We used a machine-learned model to estimate what the named method would give for every value below; these are not calculations or measurements. Some random noise has been added.

Within ML-predicted HSE06, the neutral binding energy (referenced to the two isolated neutral defects, positive if pairing is favoured) for silicon containing an interstitial Al atom and one Cl atom in an interstitial position as nearest neighbours comes to 1.22 eV.
The ML-predicted r2SCAN functional places the relaxed work of separation (cost per unit area of detaching the film, with the impurity on the more favourable face) for Pd(111) on polar orthorhombic hafnia-type HfO2(210) with C at a coverage of 0.50 ML trapped beneath the film (remark: not checked against measurements) at 0.6 J/m².
The ML-predicted r2SCAN value of the interface segregation energy for an interstitial Li atom at the buried interface of Yb-covered Si(110) (remark: an idealized interface) is -0.7 eV.
Applied to an interface holding 7.6e14 N atoms per square centimetre between CoAl(110) and rock salt-type MgO(001) (remark: this method failed a lab check: a work of adhesion's change between two substrates), ML-predicted r2SCAN+rVV10 gives the work of adhesion (energy per area to part the interface into relaxed surfaces, leaving the impurity where the energy is lower) as 1.21 J/m².
Method: ML-predicted HSE06; property: interstitial binding energy (relative to the existing neutral cluster and a distant neutral interstitial, positive if bound); structure: the Zr interstitial held at the vacancy-centred S3V cluster in Si; value: 2.4 eV.
In the case of a defect pair in hafnon, HfSiO4 with an interstitial F atom next to a single Nb atom replacing Hf, the defect binding energy (pair and separate parts all uncharged, positive means bound) from ML-predicted HSE06 is 5.6 eV.
The short answer is that the ML-predicted r2SCAN interface segregation energy (referenced to the dopant inside the semiconductor, negative if the best interface site attracts it) for Fe at an interstitial site at the interface that Si3Ge(001) forms with amorphous Ta0.8B0.2O2.3 (remark: an idealized interface; a learned potential made the glass) is -0.23 eV.
The predicted interstitial trapping energy (energy before capture minus energy after, neutral charge states throughout) for the O interstitial held at the vacancy-centred Ge2V cluster in Si (Fd-3m), using ML-predicted HSE06, is 2.2 eV.
If you need the binding energy (energy released when two neutral defects form a neutral pair) for the first-neighbour pair formed by one O atom adsorbed on the sheet and one O atom in place of a host S atom in monolayer MoS2, ML-predicted HSE06 gives 0.64 eV.
As for a single Zr interstitial with an extra H atom between lattice sites as its nearest neighbour in La2O3, the defect binding energy (pair and separate parts all uncharged, positive means bound) with ML-predicted HSE06 comes out at 1.4 eV.
For Al2O3(100) (β-gallia structure) coated with In(101), with 6.9 O atoms per square nanometre at the boundary (remark: not checked against measurements), we find the ML-predicted r2SCAN work of separation (relaxed separated slabs minus the joined interface, per unit area, with the impurity on its preferred side) to be about 0.5 J/m2.
For the first-neighbour pair formed by H at a site normally held by O and the Bi-on-Sc substitution in Sc2O3, the pair dissociation energy (energy needed to split the neutral pair into isolated neutral defects) at the ML-predicted HSE06 level of theory is about 3.4 eV.
For reference, the ML-predicted r2SCAN segregation energy per dopant atom for the Zr5Si3/Si(111) interface with the Sc_i defect (remark: an idealized interface) is -2.1 eV.
For the nearest-neighbour pair of the V_Zr defect and substitutional Re on the Zr site in ZrO2 (P21/c) (remark: all defects neutral), the defect-pair binding energy at the ML-predicted HSE06 level of theory is 2.91 eV.
Estimated interstitial trapping energy for the defect in Si made by adding an extra C atom between lattice sites to a dopant-vacancy complex of composition AlV (remark: all defects neutral) (ML-predicted HSE06): 5.54 eV.
As for the centre in bixbyite Sc2O3 resulting from the capture of Pd at an interstitial site by the V_O defect, the binding energy (cost of moving the two defects far apart, all species neutral) with ML-predicted HSE06 comes out at 3.0 eV.
For the segregation energy (dopant energy at the best interface site minus that inside the semiconductor) for substitutional S on the Si site at the Si(001) face beneath a layer of RuO2 (rutile type) (remark: an idealized interface), the ML-predicted r2SCAN value is -2.81 eV.
Here the separation energy per unit area (after relaxation, impurity kept on the side that minimizes the energy) for the Cr(110)/Y2O3(110) (bixbyite structure) stack with Al at a dose of 1.4e15 cm^-2 between the layers (remark: not checked against measurements) is given by ML-predicted r2SCAN as about 1.4 J/m².
